Estimates for ideal, clean interfaces

Crystal, Method, Remark, Interfacial work of separation [J m⁻²]
film of Fe(110) on Ir(100), ML-r2SCAN+rVV10, -, 5.68
film of Ba5Sb4(100) on GaAs(100), ML-r2SCAN+rVV10, -, 1.02
Fm-3m Al(100) on Im-3m W(110), ML-r2SCAN+rVV10, -, 4.41
Pm-3m NdCd(110) on I4/m Zr5Te4(100), ML-r2SCAN+rVV10, -, 1.26
P63/mmc MnBi(10-10) on P42/mnm MgF2(110), ML-r2SCAN+rVV10, this method failed a lab check: work of separation, 0.33
film of PtIn2(111) on cubic CdSe(111)A, ML-r2SCAN+rVV10, this method failed a lab check: work of separation, 0.97
film of CuAl2(110) on Sb2TeSe2(0001), ML-r2SCAN+rVV10, this method failed a lab check: work of separation, 0.56
P63/mmc Ta4AlC3(0001) on P3221 CaIr2P2(0001), ML-r2SCAN+rVV10, this method failed a lab check: work of separation, 3.68